Estimates, from a fitted model

# ML-estimated static dielectric constant; ML-estimated band-gap energy [electronvolts]
Cs2Sr2Ge2O7, 9.3, 4.88
Sr2EuSbO6, 18.0, 3.19
Eu3Sr2Ta4S15, 22.3, 1.39
MoPtO4, 10.5, 1.46
PdNiW3O8, 14.2, 1.33
CoNiTe2O6 (Pnma, no. 62), 11.6, 3.30
Ti0.25Zr0.2375V0.0125Hf0.25Sn0.25O2, 28.6, 3.51
NdHfCrO5, 20.6, 2.96
Cl2Hf2O11W4, 12.0, 2.29
Rb2BaV4O12 (P4/nbm), 9.5, 2.81
Na2PdC4O4, 5.5, 2.79
Hg3Rh2I6Br6, 8.0, 2.00
AgCrNaO4 (Fd-3m, no. 227), 8.1, 1.90
YbDyO3, 20.0, 4.40
Er0.99Ba0.01FeO3, 26.9, 2.11
Rb6SiF10, 6.1, 9.15
MgSiTa2O8, 17.6, 4.83
Y2CuPbO6, 15.8, 1.77
SrEu2W4O16, 13.2, 3.65
CuCdTa2O7, 27.8, 2.50
Sr2ZnGe1.84Si0.16O7, 8.8, 5.07
NdTiNbO6, 34.7, 3.54
Cu2SiO4, 7.6, 2.60
ZnICl, 5.9, 4.81